Values estimated by a neural network for real and hypothetical materials (not calculations):

V2CrTl (P4/mmm); ML-DFT-r2SCAN; fractional change in magnetic moment per fractional change in volume: 2.33
TaIn₅MoPbW₄ (No. 65); ML-DFT-r2SCAN; fractional change in magnetic moment per fractional change in volume: 3.94
Cr2Zn2Ga7 (C2/m); ML-DFT-r2SCAN; fractional change in magnetic moment per fractional change in volume: 1.58
Ba₂EuMn₂CoGe₉ (No. 6); ML-DFT-r2SCAN; fractional change in magnetic moment per fractional change in volume: 0.41
manganese germanide (MnGe) (No. 14); ML-DFT-r2SCAN; fractional change in magnetic moment per fractional change in volume: 1.14
gold cobalt arsenide (AuCoAs) (No. 189); ML-DFT-r2SCAN; fractional change in magnetic moment per fractional change in volume: 2.97
IrPt intermetallic (No. 12); ML-DFT-r2SCAN; fractional change in magnetic moment per fractional change in volume: 7.77
titanium molybdenum nitride (Ti₅MoN₄) (No. 123); ML-DFT-r2SCAN; fractional change in magnetic moment per fractional change in volume: 6.33
lanthanum iridium aluminum germanide (La₃IrAl₃Ge₂) (No. 189); ML-DFT-r2SCAN; fractional change in magnetic moment per fractional change in volume: 1.61
YbCr₄In₈ intermetallic (No. 139); ML-DFT-r2SCAN; fractional change in magnetic moment per fractional change in volume: 0.58
MnRhPt₂ intermetallic (No. 123); ML-DFT-r2SCAN; fractional change in magnetic moment per fractional change in volume: 0.56
CoCr₃(PO₄)₄ (No. 6); ML-r2SCAN+U; fractional change in magnetic moment per fractional change in volume: 0.13